Estimated by a model fitted to DFT

Mg₂Ge(111) (Fm-3m)/GaAs(111)B (F-43m) junction by ML-estimated r²SCAN+rVV10 -> ideal work of separation 1.22 J/m2
Fd-3m NdMg2(100) on Fm-3m Rh(100) by ML-estimated r²SCAN+rVV10 -> ideal work of separation 4.11 J/m2
ZrGeO₄(112) (I4₁/a)/InSe(0001) (P-6m2) junction by ML-estimated r²SCAN+rVV10 -> ideal work of separation 0.3 J/m2
P42/nmc Nb4O5(100) on P63/mcm Hf5Ge3(10-10) by ML-estimated r²SCAN+rVV10 -> ideal work of separation 3.63 J/m2
HfIr₃(100) (Pm-3m)/ZnSnP₂(100) (I-42d) junction by ML-estimated r²SCAN+rVV10 (remark: this method failed a lab check: work of separation) -> ideal work of separation 3.72 J/m2
Li(110) on MgB2(10−11) (aluminium diboride structure) by ML-estimated r²SCAN+rVV10 (remark: this method has passed no lab check, and failed one on pairs that react) -> ideal work of separation 1.83 J/m2
Pm-3m CoGa(110) on R-3m PdCoO2(01-12) by ML-estimated r²SCAN+rVV10 -> ideal work of separation 2.31 J/m2
TeO₂(110) (P4₁2₁2)/RbErO₂(10-14) (R-3m) junction by ML-estimated r²SCAN+rVV10 -> ideal work of separation 1.22 J/m2
LaCu₂(10-11) (P6/mmm)/Cr₃C₂(001) (Pnma) junction by ML-estimated r²SCAN+rVV10 -> ideal work of separation 3.15 J/m2
MoGe₂(101) (Pnma)/Ho₂O₃(100) (Ia-3) junction by ML-estimated r²SCAN+rVV10 (remark: this method failed a lab check: work of separation) -> ideal work of separation 1.35 J/m2
P63/mmc Mo2GaC(10-10) on Fm-3m GdSb(100) by ML-estimated r²SCAN+rVV10 -> ideal work of separation 1.84 J/m2
YGe₃(010) (Cmcm)/La₂TiO₅(100) (Pnma) junction by ML-estimated r²SCAN+rVV10 (remark: this method failed a lab check: work of separation) -> ideal work of separation 1.83 J/m2
Os(0001) on MgO(001) (rock salt structure) by ML-estimated r²SCAN+rVV10 (remark: this method failed a lab check: a work of adhesion's change between two substrates) -> ideal work of separation 0.99 J/m2
TiIr₃(110) (Pm-3m)/Pt₃Si(10-1) (C2/m) junction by ML-estimated r²SCAN+rVV10 -> ideal work of separation 4.49 J/m2
P63/mmc Os(10-10) on I4/mmm TaNi2(001) by ML-estimated r²SCAN+rVV10 -> ideal work of separation 5.42 J/m2
Cu(001) on La-ended La2SiO5(010) (X1 oxyorthosilicate structure) by ML-estimated r²SCAN+rVV10 (remark: this method failed a lab check: a work of adhesion's change between two substrates) -> ideal work of separation 0.96 J/m2
YCuS₂(100) (Pnma)/LaSF(001) (P4/nmm) junction by ML-estimated r²SCAN+rVV10 -> ideal work of separation 0.89 J/m2
P63/mmc SrCuAs(10-12) on Fm-3m NaBr(110) by ML-estimated r²SCAN+rVV10 -> ideal work of separation 0.81 J/m2
TiO(201) (C2/m)/KMgF₃(100) (Pm-3m) junction by ML-estimated r²SCAN+rVV10 (remark: this method failed a lab check: work of separation) -> ideal work of separation 0.94 J/m2
HfS₃(001) (P2₁/m)/MgPdF₆(11-20) (R-3) junction by ML-estimated r²SCAN+rVV10 -> ideal work of separation 0.32 J/m2
CuAl₂(110) (I4/mcm)/TiH₂(101) (I4/mmm) junction by ML-estimated r²SCAN+rVV10 -> ideal work of separation 1.83 J/m2
P4/mmm Sr2Nb5O9(001) on P63/mmc Ti3Al(0001) by ML-estimated r²SCAN+rVV10 -> ideal work of separation 2.35 J/m2
Ti₃Se₄(10-10) (P6₃/m)/ZrS₃(001) (P2₁/m) junction by ML-estimated r²SCAN+rVV10 (remark: this method failed a lab check: work of separation) -> ideal work of separation 1.13 J/m2
W(100) (Im-3m)/InBi(001) (P4/nmm) junction by ML-estimated r²SCAN+rVV10 -> ideal work of separation 2.85 J/m2
Ta(110) on Al-ended AlB2(0001) (aluminium diboride structure) by ML-estimated r²SCAN+rVV10 (remark: this method has passed no lab check, and failed one on pairs that react) -> ideal work of separation 4.55 J/m2
C2/m BiSe2(100) on P4/nmm AgLaOS(102) by ML-estimated r²SCAN+rVV10 -> ideal work of separation 0.77 J/m2
LaZn(100) (Pm-3m)/ScN(100) (Fm-3m) junction by ML-estimated r²SCAN+rVV10 (remark: this method failed a lab check: work of separation) -> ideal work of separation 1.4 J/m2
Rh₂P(100) (Fm-3m)/CoPt(100) (P4/mmm) junction by ML-estimated r²SCAN+rVV10 -> ideal work of separation 4.22 J/m2
Ni₃P(100) (I-4)/Ir₃Ge₇(100) (Im-3m) junction by ML-estimated r²SCAN+rVV10 -> ideal work of separation 2.99 J/m2
Ni₃P(100) (I-4)/NdSb(100) (Fm-3m) junction by ML-estimated r²SCAN+rVV10 -> ideal work of separation 2.3 J/m2
Be(0001) (P6₃/mmc)/W(110) (Im-3m) junction by ML-estimated r²SCAN+rVV10 -> ideal work of separation 4.56 J/m2
AlTi₄N₃(0001) (P6₃/mmc)/RhF₃(01-12) (R-3c) junction by ML-estimated r²SCAN+rVV10 (remark: this method failed a lab check: work of separation) -> ideal work of separation 5.05 J/m2